Machine-learning estimates, not calculations

tetragonal Zr₃Si(100)/tetragonal FePt(001) by surrogate r2SCAN+rVV10 => work of separation (WoS) 4.51 J/m2
Pnma TiB(001) on P4/mmm TiAl(001) by surrogate r2SCAN+rVV10 => work of separation (WoS) 4.67 J/m2
orthorhombic Bi₂GeO₅(100)/tetragonal HfO₂(100) by surrogate r2SCAN+rVV10 => work of separation (WoS) 1.89 J/m2
P6/mmm HfB2(0001) on P63/mmc AuSn(0001) by surrogate r2SCAN+rVV10 => work of separation (WoS) 3.38 J/m2
C15 NdPt₂(111)/B2 ErMg(110) by surrogate r2SCAN+rVV10 => work of separation (WoS) 2.93 J/m2
Pm-3m TmAu(110) on Pm-3m TbMg(110) by surrogate r2SCAN+rVV10 => work of separation (WoS) 1.96 J/m2
Pt(111) on Mo2C(101) (ζ-Fe2N structure) by surrogate r2SCAN+rVV10 (remark: this method has passed no lab check, and failed one on pairs that react) => interfacial cleavage energy 4.14 J/m2
tetragonal HfSiS(001)/tetragonal TiAl₃(101) by surrogate r2SCAN+rVV10 => work of separation (WoS) 1.4 J/m2
tetragonal TiAl(110)/hexagonal Re(0001) by surrogate r2SCAN+rVV10 => work of separation (WoS) 4.43 J/m2
cubic BaMoO₃(110)/orthorhombic P₂O₅(100) by surrogate r2SCAN+rVV10 (remark: this method failed a lab check: work of separation) => work of separation (WoS) 1.1 J/m2
hexagonal AuSn(101̄1)/orthorhombic ThSe₂(100) by surrogate r2SCAN+rVV10 (remark: this method failed a lab check: work of separation) => work of separation (WoS) 0.57 J/m2
fcc Ag(100)/L12 CuAu₃(111) by surrogate r2SCAN+rVV10 => work of separation (WoS) 2.31 J/m2
tetragonal TaO₂(100)/cubic Cs₂PbCl₆(111) by surrogate r2SCAN+rVV10 (remark: this method failed a lab check: work of separation) => work of separation (WoS) 0.28 J/m2
cubic TiN(100)/rhombohedral In₆WO₁₂(0001) by surrogate r2SCAN+rVV10 (remark: this method failed a lab check: work of separation) => work of separation (WoS) 1.68 J/m2
P-3m1 Co2AlSi2(11-20) on Fm-3m Rh2P(110) by surrogate r2SCAN+rVV10 => work of separation (WoS) 3.61 J/m2
body-centered tetragonal In(101)/orthorhombic Ca₂Si(100) by surrogate r2SCAN+rVV10 (remark: this method failed a lab check: work of separation) => work of separation (WoS) 1.3 J/m2
Pb(111) on SrHfO3(001) (orthorhombic perovskite structure) by surrogate r2SCAN+rVV10 (remark: this method failed a lab check: a work of adhesion's change between two substrates) => interfacial cleavage energy 0.62 J/m2
Pnma Pd3B(001) on Fm-3m Ag(111) by surrogate r2SCAN+rVV10 => work of separation (WoS) 2.4 J/m2
BaO(001)/Al(111) interface by surrogate r2SCAN+rVV10 (remark: this method failed a lab check: a work of adhesion's change between two substrates) => interfacial cleavage energy 1.06 J/m2
orthorhombic Co₂Si(101)/monoclinic Ba₂Bi₂O₅(101̄) by surrogate r2SCAN+rVV10 (remark: this method failed a lab check: work of separation) => work of separation (WoS) 1.42 J/m2
orthorhombic SrCO₃(101)/cubic BP(100) by surrogate r2SCAN+rVV10 => work of separation (WoS) 0.89 J/m2
η′-Cu₆Sn₅(001)/orthorhombic PdS₂(001) by surrogate r2SCAN+rVV10 (remark: this method failed a lab check: work of separation) => work of separation (WoS) 0.71 J/m2
TaN(101̄0) [P6̄2m]/tetragonal Zr₂Si(101) by surrogate r2SCAN+rVV10 => work of separation (WoS) 3.96 J/m2
β-Ta₂N(112̄1̄)/α2-Ti₃Al(101̄0) by surrogate r2SCAN+rVV10 => work of separation (WoS) 4.49 J/m2